These calculated values have been blurred a little, so none is exact.

With exchange and correlation described by approximate HSE06, the [0 0 1] migration barrier for the C–vacancy pair moving on the O sublattice in orthorhombic HfO2 (Pca2_1, polar orthorhombic, charge state 0) is 1.54 eV.
In approximate r2SCAN, the three-dimensional migration energy associated with Ag migration by the interstitial mechanism in Si (Fd-3m, diamond-cubic, charge +1) is 0.37 eV.
We report the approximate r2SCAN migration barrier within the (0 0 1) plane for interstitial Zr (Zr_{i}) diffusion in trigonal La2O3 (P-3m1, hexagonal, charge state +4) as 1.0 eV.
Going by approximate r2SCAN, the three-dimensional migration energy for Ta migration by the vacancy mechanism in Mo (Im-3m, bcc, on Mo's site, paired with a vacancy of Mo) should be 1.35 eV.
Note on interstitial Pd (Pd_{i}) diffusion in hexagonal AlN (P6_3mc, wurtzite, charge state 0): migration barrier within the (0 0 1) plane with approximate HSE06 is about 0.82 eV.
For the three-dimensional migration energy for interstitial N (N_{i}) diffusion in cubic GaSb (F-43m, zinc-blende, charge state 0, unpaired electrons: 1) (remark: The search reached its limit of time before it had tried every likely hop, so a lower path is likelier than usual; The final single points moved r2SCAN's barrier by +0.23 eV, so it depends on the k-points, or on which electronic state a run finds), the approximate HSE06 value is 0.8 eV.
In approximate r2SCAN, the three-dimensional migration energy associated with Pt migration by the interstitial mechanism in SiGe (F-43m, ordered zinc-blende, charge 0) is 0.6 eV.
Approximate HSE06 [0 1 0] migration barrier for interstitial K (K_{i}) diffusion in monoclinic HfO2 (P2_1/c, monoclinic, charge state +1): 2.6 eV.
This section concerns interstitial P (P_{i}) diffusion in trigonal La2O3 (P-3m1, hexagonal, charge state +5) (remark: The lowest form's or the saddle's largest moves, in the smaller cell and then in HSE06, add up to over 0.8 Å, so HSE06's value is less sure), whose migration barrier within the (0 0 1) plane in approximate r2SCAN is about 2.98 eV.
Our approximate r2SCAN estimate of the three-dimensional migration energy for Be migration by the vacancy mechanism in ZnSe (F-43m, zinc-blende, on Zn's site, paired with a vacancy of Zn, charge -2) is about 1.6 eV.
For interstitial Co (Co_{i}) diffusion in hexagonal MoS2 (P6_3/mmc, bulk 2H, charge state 0, unpaired electrons: 1), the migration barrier within the (0 0 1) plane at the approximate r2SCAN level of theory is 1.22 eV.
